According to ML-HSE06, SrCa7Bi6Fe2O24 (Amm2) has an estimated band gap of 0.23 eV. At the ML-HSE06 level, UPb2CaO6 (P21/c) shows an estimated band gap of 3.17 eV. According to ML-HSE06, Ca4SbS2 (Cmcm) has an estimated band gap of 0.06 eV. According to ML-HSE06, Sn3K2I8 (C2/m) has an estimated band gap of 2.90 eV.